an ML model of a dielectric-dependent hybrid+SOC predicts that the β-Al₀.₂₅In₀.₅Ga₁.₂₅O₃/β-Ga₂O₃ interface (substrate: β-Al₀.₂₅In₀.₂₅Ga₁.₅O₃(2̄01)) (remark: this method failed a lab check) has a valence band offset (β-Al₀.₂₅In₀.₅Ga₁.₂₅O₃ relative to β-Ga₂O₃) of 0.29 eV.
ML-r²SCAN+rVV10 with HSE06 band edges predicts that a film of tetragonal AgAlSe₂(103) on tetragonal AgInSe₂(103) has a valence band offset (AgAlSe₂ relative to AgInSe₂) of -0.40 eV.
ML-r²SCAN predicts that a-IrAlGe (atomic ratio Ir:Al:Ge = 35:9:56) (remark: a learned potential made the glass) has a formation energy per atom of -0.23 eV atom⁻¹.
ML-r²SCAN with HSE06's shift gives amorphous Pd88Sc12 oxide (remark: a learned potential made the glass; this method failed a lab check) a predicted Tauc-plot optical bandgap of 3.28 eV.
ML-HSE06 predicts that the SrGaAlSiO₆ (010) surface [P2₁/c] (from the bulk band edges) has an E_vac − E_VBM of 8.09 eV.
ML-r²SCAN+rVV10 gives a-La–Si–Bi–O (16.8 at.% La, 13.4 at.% Si, 7.1 at.% Bi and 62.7 at.% O) (remark: a learned potential made the glass) a formation energy per atom of -3.10 eV atom⁻¹.
ML-r²SCAN predicts that Ra₆ZrO₈ [Fm3̄m] has a high-frequency dielectric constant of 3.84.
ML-r²SCAN gives the TiTe/AlGaN₂(0001̄) contact a specific interfacial energy of -0.73 J m-2.
ML-r²SCAN gives K₃YLuBO₆ [R3̄m] an effective mass of electrons of 0.60 m0.
ML-r²SCAN predicts that N/Al site exchange in AlNO₄ [P3̄1m] (charge: 0) has a formation energy of a close antisite pair of 6.24 eV.
ML-r²SCAN+rVV10 predicts that Ba₂Y₂GeTe₂S₄ [P2₁2₁2₁] has an E_f of -1.93 eV atom⁻¹.
ML-HSE06 gives the Sr₄Al₂Si₂O₁₁ (100) surface [C2] (from the bulk band edges) an E_vac − E_VBM of 7.06 eV.
ML-r²SCAN gives the Ta₂B/CdSe(101̄0) contact a specific interfacial energy of 1.14 J m-2.
ML-HSE06 predicts that CaTiV₂O₈ [I4̄m2] has a high-frequency dielectric constant of 4.63.
ML-HSE06 predicts that Na₂VCl₄ [Cmmm] has a predicted Eg of 4.25 eV.
ML-r²SCAN predicts that the (111) facet of CaF₂ (calcium fluoride) [Fm3̄m] has a specific surface energy of 0.48 J m-2.
ML-r²SCAN with HSE06 band edges predicts that C on the Se site (CSe) in Cu₆Zn₃Sn₃Se₄S₈ [Cm] (in the growth that favours it most) (remark: further charges may be stable) has a formation energy with the Fermi level at midgap of 3.75 eV.
ML-r²SCAN+rVV10 with HSE06 band edges predicts that a film of rock-salt MgO(100) on cubic Cs₂SnCl₆(110) has a valence band offset (MgO relative to Cs₂SnCl₆) of 2.15 eV.
ML-HSE06 predicts that MnTi₇Si₈O₂₈ [P1] has a predicted Eg of 1.62 eV.
ML-r²SCAN gives the Sc₂Au₄ZrIn (101) surface [P4/mmm] a vacuum work function of 4.23 eV.
ML-r²SCAN gives amorphous Ni88Zn12 (remark: a learned potential made the glass) a mass density (ρ) of 8.92 g/cm^3.
ML-r²SCAN gives the Y₃Ge₅/diamond(001) contact a specific interfacial energy of 3.78 J m-2.
ML-r²SCAN predicts that amorphous Sr45Si31Al19Y5 oxide (remark: a learned potential made the glass) has a formation energy per atom of -3.22 eV atom⁻¹.
an ML model of the study of adsorption in HSE06 (starting from r²SCAN's structures) predicts that the (210) surface of Be2MnO3 [Pna21] has a HSE06 adsorption energy of OH of -0.05 eV.